These calculated values have been blurred a little, so none is exact

monoclinic ZrO2, complex of substitutional Sr on the Zr site and a single O vacancy at nearest-neighbour separation | approximate HSE06 (remark: the host may rearrange around Sr_Zr–v_O(+2)) | energy of the +2/0 transition below the conduction band bottom: 4.14 eV
cubic Sc2O3 (Ia-3), nearest-neighbor pair of zirconium replacing a scandium atom and aluminum substituting for scandium | approximate HSE06 | energy of the +1/0 transition below the conduction band bottom: 0.83 eV
monoclinic Ga2O3, Be_Ga substitution paired with F on the O site | approximate HSE06 | ε(+1/0) measured down from the conduction band edge: 4.02 eV
monoclinic HfO2 (P21/c), single O interstitial paired with Nb at a site normally held by Hf at nearest-neighbour distance | approximate HSE06 (remark: Nb_Hf–O_i(+1) is lower with its parts further apart) | depth of the +2/+1 level below the CBM: 4.73 eV
rutile SnO2, nearest-neighbor pair of a Zn_Sn substitution and Sb on the Sn site | approximate HSE06 | depth of the +2/+1 level below the CBM: 2.29 eV
α-Al2O3, nearest-neighbor pair of silicon in place of one aluminum atom and a magnesium atom occupying an aluminum site | approximate HSE06 | CBM-referenced depth of ε(+1/0): 8.36 eV
diamond cubic Si, one Zn atom in place of a host Si atom with In occupying one Si site as its nearest neighbour | approximate HSE06 | depth of the 0/-1 level below the CBM: 1.12 eV
4H-SiC, Mg on Si's site next to Sc on Si's site | approximate HSE06 | -1/-2 level below the conduction band minimum: 1.85 eV